Ag(NH₃)I (No. 11) by ML-r2SCAN and r2SCAN+rVV10 => static relative permittivity 6.9
Ca₂Re₃SbO₁₄ (No. 123) by ML-PBE0 => static relative permittivity 7.8
Sr₃SnTe₂Se₂O (No. 4) by ML-r2SCAN meta-GGA (remark: without LO-TO splitting) => highest-frequency Γ mode without LO–TO splitting 460 cm^-1
Bi₂SbS₆O₂₄ (011) surface (No. 65) by ML-r2SCAN meta-GGA => electron work function 7.09 eV
CaPbMgWO₆ (No. 7) by ML-HSE06 hybrid DFT => predicted energy gap 3.71 eV
YAgF₄ (001) surface (No. 123), from the bulk band edges by ML-HSE06 hybrid DFT => ionization potential (IP) 6.79 eV
amorphous Te-Si-Ge-S (25 at.% Si, 12 at.% Ge and 4 at.% S, balance Te) by ML-r2SCAN meta-GGA (remark: a learned potential made the glass) => dielectric constant κ (static) 12.4
Fe₂Ir (001) surface (No. 123) by ML-r2SCAN meta-GGA => electron work function 4.21 eV
Ba4Ca3MgCd4Sb8 (Cm) by ML-r2SCAN meta-GGA => lattice contribution to the thermal conductivity at 300 K (directional average, single isotope per element, r2SCAN + BTE) 0.92 W/(m K)
Al₃Sc(111) in contact with MgGa₂O₄(001) by ML-r2SCAN+rVV10 (remark: this method failed a lab check) => interface separation energy 0.97 J/m2
Cs₃Ca₂AtI₅Cl (No. 139) by ML-r2SCAN+rVV10 => average electron effective mass 0.49 m_e
CaZrGeO₅ (No. 15) by ML-r2SCAN meta-GGA => static relative permittivity 24.7
Hf₃Sn₂S₈ (311̄) surface (No. 12) by ML-r2SCAN meta-GGA => E_surf 0.29 J/m2
PuNi3-type YNi₃ (011̄5) surface by ML-r2SCAN+rVV10 => electron work function 3.67 eV
YMg₈Ni₄ (No. 139) by ML-r2SCAN meta-GGA => predicted energy gap 0.00 eV
RuGe (No. 198), magnesium incorporated on the germanium sublattice (Mg(Ge)), at the allowed chemical potentials that minimize its formation energy by ML-r2SCAN with HSE06 band edges (remark: further charges may be stable) => defect formation enthalpy with the Fermi energy at midgap 1.27 eV
Pa-3 ZnSe2(100) on P63/mmc Sc2O2S(0001) by ML-r2SCAN+rVV10 with HSE06 band edges => valence band step from the substrate to the film 0.67 eV
Ba₆Sr₁₅Mg₃Te₁₆S₈ (No. 8) by ML-HSE06 hybrid DFT => predicted energy gap 2.37 eV
B3AsP2 (P3m1), (01-13) surface by ML-r2SCAN+rVV10 => E_surf 2.04 J/m2
Ba2NiO3 (P-1) by ML-r2SCAN meta-GGA (remark: without LO-TO splitting) => highest-frequency Γ mode without LO–TO splitting 592 cm^-1
amorphous titanium aluminum lanthanum hafnium oxide (Al/(Ti+Al+La+Hf) = 0.27, La/(Ti+Al+La+Hf) = 0.15, Hf/(Ti+Al+La+Hf) = 0.1) by ML-r2SCAN+rVV10 (remark: a learned potential made the glass) => mass density ρm 4.86 g/cc
Ac₈Pr₄Ni₉Ir₃ (No. 166) by ML-r2SCAN meta-GGA => bulk modulus B 57 GPa
Pa-3 MgTe2(100) on P63/mmc WSe2(0001), fit 2 by ML-r2SCAN+rVV10 with HSE06 band edges => valence band step from the substrate to the film -0.37 eV
Ti2NiRhSb2 (R3m) by ML-r2SCAN meta-GGA => ħω_p 1.82 eV